| Crystal | Symmetry | Theory | DOS effective mass m_d* of the conduction band [mₑ] |
|---|---|---|---|
| C₂H₈N₂S₂Al₂ | Pbca, No. 61 | ML-r2SCAN+rVV10 | 1.54 |
| Tl₃HSb₂Te₆ | C2/m, No. 12 | ML-r2SCAN+rVV10 | 0.40 |
| La₃WO₆ | R3̄, No. 148 | ML-r²SCAN | 3.7 |
| CrTiTaO₆ | P4₂nm, No. 102 | ML-r2SCAN+U | 2.34 |
| RbIBr₂ | R3̄m, No. 166 | ML-r2SCAN+rVV10 | 1.99 |
| K2MgBr4 | I-42m | ML-r2SCAN+rVV10 | 0.38 |
| Cs₂KBiBr₄Cl₂ | P2₁/c, No. 14 | ML-r2SCAN+rVV10 | 1.51 |
| KLi2Ca2V3O12 | C2/c | ML-r²SCAN | 12.5 |